Values estimated by a neural network for real and hypothetical materials (not calculations).

formula & symmetry & theory & remark & result \\
\hline
Pb2TiO6 & P2/c & ML-HSE06 & - & estimated bandgap energy 1.99 eV \\
R-3 Mo3Te4(10-11) on Fm-3m Rb2PbCl6(100) & - & ML-r2SCAN+rVV10 & this method failed a lab check & work of separation (WoS) 0.26 J m⁻² \\